These calculated values have been blurred a little, so none is exact

hexagonal La2O3, substitutional C on the La sublattice by approximate HSE06 (remark: C_La(-5) may not be converged; C_La can rearrange into a lower defect; the host may rearrange around C_La(-5); the host may rearrange around C_La(-4)) -> -4/-5 thermodynamic level (from VBM) 4.83 eV
wurtzite ZnO, V_O-H_i pair by approximate HSE06 (remark: the atom fills the vacancy) -> +3/+1 level relative to the VBM 1.05 eV
2H-MoS2 (P63/mmc), Nb at a Mo site paired with P on the S site by approximate HSE06 -> 0/-1 level relative to the VBM 0.51 eV
4H-SiC, Be_Si-F_C pair by approximate HSE06 -> ε(+1/-1) − E_V 2.11 eV